# Surrogate-model predictions for materials that may not exist (not calculations)

Formula  Space group  System  Theory  Remark  Formation energy with Fermi level in mid gap [eV]
Mg2CdZnS4  I-42m  Ce on Cd's site, in the growth that favours it most  ML-r²SCAN with HSE06 band edges  further charges may be stable  1.1